Properties predicted by machine learning (not simulated directly).

K3RbCrRhF12 in P-1
functional: ML-r2SCAN meta-GGA
effective mass of holes: 25.1 m_e

tetragonal Co2Ga17Zn3Ti2 in P4/mmm
functional: ML-r2SCAN meta-GGA
Drude plasma energy ħΩ_p: 3.85 eV

YF3 (001)–Cu3Au (111) interface
functional: ML-r²SCAN+rVV10 with HSE06 band edges
n-type Schottky barrier height: 4.62 eV

orthorhombic HgNa2GeS4 (100) surface in Pmn2_1
functional: ML-r2SCAN meta-GGA
surface formation energy: 0.25 J/m²

orthorhombic CaS in Pnma, Cl_S center
functional: ML-r²SCAN+rVV10 with HSE06 band edges
remark: further charges may be stable
donor level (+/0) above Ev: 3.35 eV

tetragonal Hf24PbGe7O64 in P-42m
functional: ML-r2SCAN meta-GGA
r2SCAN-BTE orientationally averaged lattice thermal conductivity at room temperature in the isotopically pure limit: 2.70 W/mK

B2 TiRe (100) grown on cubic PtP2 (110)
functional: ML-r²SCAN+rVV10
remark: this method failed a lab check
work of separation per unit area: 4.66 J/m²

trigonal Cd2YAsSe2 in P-3m1
functional: ML-r2SCAN meta-GGA
effective mass of holes: 0.39 m_e